Learned estimates of DFT results for possibly hypothetical materials (not first-principles results):

[ML-r²SCAN] Ga5Pt2Na [Immm, no. 71]: plasma energy ħω_p = 5.26 eV
[an ML model of the bands' velocities (r²SCAN, with PBEsol's spin-orbit correction)] In5Rh3 [Cmmm, no. 65]: r2SCAN plasma frequency = 4.31 eV
[ML-r²SCAN] MnNb15B17MoRh [P1, no. 1]: plasma energy ħω_p = 2.72 eV
[ML-r²SCAN] AlRuFe6Zr4 [P-3m1, no. 164]: plasma energy ħω_p = 2.02 eV
[ML-r²SCAN] Ca2GeIrN [P4/mmm]: plasma energy ħω_p = 5.30 eV
[ML-r²SCAN] CuRh2Re [P4/mmm, no. 123]: plasma energy ħω_p = 6.46 eV
[ML-r²SCAN] Tl3MoZr4 [P4/mmm, no. 123]: plasma energy ħω_p = 3.34 eV
[ML-r²SCAN] SrCaSnAs2Au [P-6m2, no. 187]: plasma energy ħω_p = 3.07 eV
[ML-r²SCAN] W5Pb9Cu2V3Sr15 [C2, no. 5]: plasma energy ħω_p = 1.18 eV
[ML-r²SCAN] Ca3Y5In3Cu5 [I4/mmm]: plasma energy ħω_p = 2.52 eV
[ML-r²SCAN] Dy4AgAuC2 [Amm2]: plasma energy ħω_p = 2.31 eV
[ML-r²SCAN] Rh6Mn5Ge [Immm, no. 71]: plasma energy ħω_p = 3.11 eV
[ML-r²SCAN] Pt2Pd9NiCa8 [P-4m2, no. 115]: plasma energy ħω_p = 2.91 eV
[ML-r²SCAN] RhVTa2 [P4/mmm, no. 123]: plasma energy ħω_p = 4.36 eV
[ML-r²SCAN] VTiZr [Amm2, no. 38]: plasma energy ħω_p = 1.75 eV
[ML-r²SCAN+rVV10] Ca7Sb3N2 [I4/mmm]: plasma energy ħω_p = 1.93 eV
[ML-r²SCAN] IrZr3N [Cmcm, no. 63]: r2SCAN plasma frequency = 3.13 eV
[ML-r²SCAN] Al5N4 [P3m1, no. 156]: plasma energy ħω_p = 3.40 eV
[ML-r²SCAN] Zn3CuY2 [Pmm2, no. 25]: plasma energy ħω_p = 4.75 eV
[ML-r²SCAN] Ca13Mg2 [P-1]: plasma energy ħω_p = 3.07 eV
[ML-r²SCAN] Ni9Cu9Mg4Pr2 [P1, no. 1]: plasma energy ħω_p = 2.91 eV
[ML-r²SCAN] IrFe [P-6m2, no. 187]: plasma energy ħω_p = 4.63 eV
[ML-r²SCAN] Pd10CoZnAl3Zr6 [F-43m, no. 216]: plasma energy ħω_p = 3.00 eV
[ML-r²SCAN] InCoMg7Nb3 [P3m1, no. 156]: plasma energy ħω_p = 2.64 eV
[ML-r²SCAN+rVV10] NiFeNbAs [P42/mmc, no. 131]: plasma energy ħω_p = 2.55 eV
[ML-r²SCAN] Pt2TaO6 [P42/mnm]: plasma energy ħω_p = 2.10 eV
[ML-r²SCAN] Pd6ZrAl [P63/mmc, no. 194]: plasma energy ħω_p = 3.54 eV
[ML-r²SCAN] Rh8CuGa21Mg6 [P2/m, no. 10]: plasma energy ħω_p = 3.41 eV
[ML-r²SCAN+rVV10] Sc15Ti10Zn4Ga6Te10 [Cmce]: plasma energy ħω_p = 1.44 eV
[ML-r²SCAN] Al3ZnPt4La2 [P-4m2, no. 115]: plasma energy ħω_p = 4.19 eV
[ML-r²SCAN] Ni18Tc2Ga3Zn [P4/mmm, no. 123]: plasma energy ħω_p = 2.55 eV
[ML-r²SCAN] Cd2Au5Zn [Pbam]: plasma energy ħω_p = 7.58 eV